Machine-learning estimates (not first-principles results):

## Pd(111) on a wolframite-structured MgWO4(010) substrate
ML-r²SCAN+rVV10 with HSE06 band edges results
electron barrier: 1.37 eV

## Sb(0001) on a M′-fergusonite-structured YTaO4(010) substrate
ML-r²SCAN+rVV10 with HSE06 band edges results
electron barrier: 1.52 eV

## Cu(111) on KBr(110) (rock salt structure)
ML-r²SCAN+rVV10 with HSE06 band edges results
electron barrier: 2.30 eV

## Bi(0001) on a molybdite-structured MoO3(100) substrate
ML-r²SCAN+rVV10 with HSE06 band edges results
electron barrier: 0.43 eV